1. face-centered cubic Pd(100)/palmierite-type Ba3P2O8(0001) interface: ML-r2SCAN+rVV10 shortest distance across 2.53 Å
2. LaGa11Ni [C2/m, #12]: ML-r²SCAN daylight through a 10 nm film 11.4 %
3. MgCoNi6 [P4/mmm]: ML-r²SCAN rms Fermi velocity 3.86 ×10⁵ m/s
4. NbO(AsO4) [P41212, #92]: ML-DD-r2SCANH with spin-orbit coupling excess of the least direct gap over the band gap by DD-r2SCANH 0.015 eV